Surrogate-model predictions:

At the ML-r2SCAN level, CdCuO4P (#63) shows a mh of 2.5 m_e.